Estimated by a model fitted to DFT

crystal  space group  system  functional  remark  result
4H-SiC  -  interstitial Mn next to interstitial N  ML-predicted HSE06  shallow levels aren't counted  (+2/+1) level measured from the valence band maximum 1.05 eV
cubic calcium difluoride  -  vanadium at an interstitial site complexed with the F vacancy  ML-estimated HSE06  -  binding energy of the complex (V<sub>F</sub><sup>+</sup> + vanadium<sub>i</sub><sup>2+</sup> ⇌ (V<sub>F</sub>-vanadium<sub>i</sub>)<sup>3+</sup>, positive means attraction) -0.85 eV
HfSiO4  I41/amd  Si substituting for Hf beside C in place of one Hf atom  ML-HSE06  shallow levels aren't counted  ε(0/-2) − E_V 4.6 eV
α-Al2O3  R-3c  Sn on Al's site next to interstitial H  ML-predicted HSE06  -  binding energy (positive if they attract) (Fermi level at the conduction band's bottom) 0.3 eV
cubic BN  -  Cl on N's site next to Hf on B's site  surrogate HSE06  -  binding energy for Cl_N(0) + Hf_B(-1) → Cl_N–Hf_B(-1) 2.15 eV
Ge-I  -  Ni at an interstitial site and a single Ga atom replacing Ge on neighbouring sites  ML-estimated HSE06  shallow levels aren't counted  energy of the 0/-1 transition above the valence band top 0.28 eV
wurtzite GaN  -  nearest-neighbour configuration of Hf substituting for Ga and the N monovacancy  ML-HSE06  shallow levels aren't counted  thermodynamic charge transition level (+1/0) from the valence band 2.41 eV
rhombohedral YOF  -  +2 state of Pd_int  ML-predicted HSE06  -  diffusion barrier 2.01 eV
monoclinic HfO2  -  complex of Cd on the Hf site and Si at an O site  ML-HSE06  shallow levels aren't counted  -2/-3 charge-state transition energy above the VBM 3.95 eV
β-Ga2O3  -  O at a site normally held by Ga immediately neighbouring the Sn-on-Ga substitution  surrogate HSE06  -  binding energy (positive if they attract) (between neutral defects) 2.01 eV
A-type La2O3  -  nearest-neighbor pair of Ni on the La site and C on the O site  ML-HSE06  -  binding energy of the complex formed via C_O(+4) + Ni_La(-1) → C_O–Ni_La(+3) 2.61 eV
wurtzite AlN  -  As on Al's site next to Te on N's site  ML-HSE06  shallow levels aren't counted  -1/-2 ionization level above the VBM 5.55 eV
alpha-quartz SiO2  -  vacancy on the Si sublattice in the first coordination shell of one Zn atom in place of a host Si atom  surrogate HSE06  -  pair binding energy (Zn_Si(-2) + v_Si(-2) → Zn_Si–v_Si(-4)) -1.33 eV
GaSb  -  Ti atom at an interstitial site carrying total charge +4, zinc-blende  estimated r2SCAN  -  migration barrier 1.43 eV
silicon  -  1NN complex of a vacant Si site with a single Pd atom replacing Si  ML-HSE06  -  binding energy (positive if they attract) (Pd_Si(0) + v_Si(-1) → Pd_Si–v_Si(-1)) 3.07 eV
2H-WS2  P63/mmc  Ge_W-V_S complex  estimated HSE06  -  binding energy (positive if they attract) (Ge_W(-1) + v_S(0) → Ge_W–v_S(-1)) 0.66 eV
zircon, ZrSiO4  -  interstitially diffusing Ti with charge +1  estimated r2SCAN  -  migration barrier 0.67 eV
3C-GaP  -  nearest-neighbour pair of Sr substituting for Ga and Ta substituting for Ga  ML-estimated HSE06  shallow levels aren't counted  charge transition level (0/-1) below the conduction band minimum 0.56 eV
β-Si3N4  -  oxygen replacing a nitrogen atom paired with tantalum at a silicon site  surrogate HSE06  shallow levels aren't counted  thermodynamic -2/-4 level above the valence band 5.63 eV
Hf0.5Zr0.5O2 in hafnia's polar orthorhombic form, with Hf and Zr in alternate (001) planes  -  Be at an interstitial site next to Lu on the Hf sublattice  estimated HSE06  -  binding energy of the complex formed via Lu_Hf(-1) + Be_i(0) → Lu_Hf–Be_i(-1) 0.2 eV
rutile SnO2  P42/mnm  vacancy of O next to interstitial Li  ML-predicted HSE06  -  fixed-charge binding energy for v_O(0) + Li_i(+1) → v_O–Li_i(+1) 0.26 eV
Y2O3  Ia-3  Ti migration by the interstitial mechanism, bixbyite, charge 0  ML-estimated r2SCAN  -  kinetic barrier to long-range diffusion 1.54 eV
orthorhombic Si2N2O  -  Sr-on-Si substitution and P occupying one Si site on neighbouring sites  ML-predicted HSE06  -  stabilization energy of the pair in P_Si(+1) + Sr_Si(-2) → P_Si–Sr_Si(-1) 2 eV
crystalline InGaZnO4, with Ga and Zn ordered in rows  -  Ag_In substitution paired with Na substituting for Zn  estimated HSE06  -  association energy for Ag_In(0) + Na_Zn(0) → Ag_In–Na_Zn(0) 0.55 eV